formula; space group; system; functional; solution energy relative to the elemental solute [eV]
Bi; C2/m; dilute F solute; ML-r²SCAN+rVV10; -1.4
face-centered cubic rhodium; -; isolated Si solute atom; ML-r2SCAN meta-GGA; -1.6
zinc; P63/mmc; isolated Ti solute atom; ML-r2SCAN meta-GGA; -0.2
calcium; Im-3m; isolated As solute atom; ML-r2SCAN meta-GGA; -2.1
fcc platinum; -; isolated Ga solute atom; ML-r2SCAN meta-GGA; -1.8
fcc copper; -; isolated Nb solute atom; ML-r2SCAN meta-GGA; 1.3
Au; Fm-3m; dilute P solute; ML-r2SCAN meta-GGA; 1.4